Surrogate-model predictions

At the ML-HSE level, a defect pair of a substitutional silver dopant and interstitial oxygen in diamond (C) shows an E_bind for Ag_C[0] + O_i[0] → (Ag_C-O_i)[0] (positive means attraction) of 3.09 eV. According to ML-estimated HSE, C on Ga's site next to Zr on Ga's site in wurtzite GaN (space group P63mc) has an E_bind for neutral defects (positive means attraction) of 0.79 eV. According to estimated HSE, a defect pair of gallium incorporated on the zinc sublattice and interstitial cobalt in zincite (ZnO) has an E_bind for Fermi level at the conduction band minimum (positive means attraction) of -0.65 eV. At the ML-predicted HSE level, a defect pair of cadmium incorporated on the silicon sublattice and oxygen incorporated on the nitrogen sublattice in β-Si3N4 (space group P63/m) (remark: shallow levels aren't counted) shows a trap level Et − Ev (-/3-) of 5.38 eV. According to ML-HSE, a defect pair of magnesium incorporated on the scandium sublattice and interstitial copper in bixbyite Sc2O3 has an E_bind for Mg_Sc[-] + Cu_i[2+] → (Mg_Sc-Cu_i)[+] (positive means attraction) of 1.02 eV. According to ML-predicted HSE, B_i migration in zinc-blende AlAs (space group F-43m) (net charge 0) has a migration barrier of 0.74 eV. At the estimated r²SCAN level, the fluorine–vacancy pair moving on the phosphorus sublattice in zinc-blende GaP (space group F-43m) (triply positive) shows a migration barrier of 2.5 eV. According to ML-estimated HSE, a defect pair of gallium incorporated on the silicon sublattice and interstitial vanadium in α-quartz SiO2 (space group P3221) has an E_bind for Fermi level at the conduction band minimum (positive means attraction) of -0.24 eV.